Machine-learning estimates, not calculations

formula	method	remark	W_sep [J m⁻²]
tetragonal Y2BiO2 (001)/tetragonal Pb2ZrTiO6 (100) [perovskite (110)] interface	ML-estimated r2SCAN+rVV10	this method failed a lab check: work of separation	2.41
C15 ZrW2 (100)/cubic ScB12 (100) interface	ML-estimated r2SCAN+rVV10	-	5.99
Fm-3m Co(111) on Pm-3m YPt3(111)	ML-estimated r2SCAN+rVV10	-	3.41
Cmcm Nb2B3(010) on P-3m1 Ni2In3(10-10)	ML-estimated r2SCAN+rVV10	-	3.56
monoclinic Pt5Se4 (001)/fcc Pd (111) interface	ML-estimated r2SCAN+rVV10	-	2.17
cubic Ge (111)/orthorhombic FeSe2 (001) interface	ML-estimated r2SCAN+rVV10	-	1.36
olivine-type BeAl2O4 (010)/monazite NdPO4 (010) interface	ML-estimated r2SCAN+rVV10	-	1.12
rhombohedral Zr3O (10-11)/orthorhombic Pd7Se4 (010) interface	ML-estimated r2SCAN+rVV10	-	3.92
Ag (001) in contact with calcium hexaboride-type YB6 (111)	ML-estimated r2SCAN+rVV10	this method has passed no lab check, and failed one on pairs that react	1.45
tetragonal VNi3 (001)/bcc V (111) interface	ML-estimated r2SCAN+rVV10	-	5.13
tetragonal CoGa3 (100)/hexagonal Be (0001) interface	ML-estimated r2SCAN+rVV10	-	2.23
fcc Co (100)/tetragonal BaSrTi2O6 (110) [perovskite (100)] interface	ML-estimated r2SCAN+rVV10	this method failed a lab check: work of separation	2.06
orthorhombic PdSi (011)/cubic ScSb (100) interface	ML-estimated r2SCAN+rVV10	-	1.31
tetragonal WSi2 (001)/cubic TiIr3 (100) interface	ML-estimated r2SCAN+rVV10	-	5.37
cubic NiAl (110)/hexagonal Zr (0001) interface	ML-estimated r2SCAN+rVV10	-	3.74
tetragonal Y2BiO2 (103)/tetragonal CaO2 (001) interface	ML-estimated r2SCAN+rVV10	this method failed a lab check: work of separation	1.58
hexagonal Hf (0001)/hexagonal Ru (0001) interface	ML-estimated r2SCAN+rVV10	-	5.42
hexagonal PtSn (10-10)/orthorhombic InOF (100) interface	ML-estimated r2SCAN+rVV10	this method failed a lab check: work of separation	1.28
orthorhombic BiVO4 (010)/cubic MnS (100) interface	ML-estimated r2SCAN+rVV10	-	0.99
cubic ScAl3 (110)/rhombohedral CuFeO2 (01-12) interface	ML-estimated r2SCAN+rVV10	this method failed a lab check: work of separation	1.87
cubic PbS (110)/rhombohedral RbLuO2 (0001) interface	ML-estimated r2SCAN+rVV10	-	0.37
tetragonal Nb3Si2 (110)/orthorhombic W2C (010) interface	ML-estimated r2SCAN+rVV10	-	5.12
F-43m NiMnSb(111) on Pm-3m HoTl(110)	ML-estimated r2SCAN+rVV10	-	2.46
F-43m SiGe(110) on Fddd Ag2SO4(011)	ML-estimated r2SCAN+rVV10	-	1.55